# Values estimated by a neural network for known or invented materials

## Sc3HfGa4 intermetallic in Pmma
ML-DFT-r2SCAN results
resistivity at 300 K: 43.0 μΩ cm